Learned estimates of DFT results for possibly hypothetical materials (not calculations):

Ir2Si in contact with GaN(000-1) by ML-r2SCAN => interfacial energy σ 1.42 J/m2
CoSn2 in contact with H-terminated diamond(110) by ML-r2SCAN => interfacial energy σ -0.40 J/m2
Eu in contact with ZnSe(001) by ML-r2SCAN => interfacial energy σ -4.55 J/m2
VB in contact with ZnO(000-1) by ML-r2SCAN => interfacial energy σ 0.01 J/m2
Lu5Si3 on Si(111), with segregated Te by ML-r2SCAN => interfacial energy σ 0.53 J/m2
PdAs2 in contact with CdSe(000-1) by ML-r2SCAN => interfacial energy σ 0.89 J/m2
HfGe2 on O-terminated diamond(111) by ML-r2SCAN => interfacial energy σ -5.58 J/m2
Ti3Ga in contact with N-terminated diamond(100) by ML-r2SCAN => interfacial energy σ 0.86 J/m2
Ru2B3 in contact with Si(100), with interfacial Ga by ML-r2SCAN => interfacial energy σ 1.01 J/m2
Rh3Se8 in contact with GaN(0001) by ML-r2SCAN => interfacial energy σ 1.58 J/m2
VIr3 in contact with In2AsP(110) by ML-r2SCAN => interfacial energy σ 1.09 J/m2
PdSi in contact with CdTe(001) by ML-r2SCAN => interfacial energy σ 0.68 J/m2
AuCu in contact with GaP(110) by ML-r2SCAN => interfacial energy σ 0.89 J/m2
TaNi2Ga in contact with In2AsP(110) by ML-r2SCAN => interfacial energy σ 0.76 J/m2
Mg2Y on Si(110), with segregated Be by ML-r2SCAN => interfacial energy σ -0.11 J/m2
YCu5 in contact with ZnTe(001) by ML-r2SCAN => interfacial energy σ 0.09 J/m2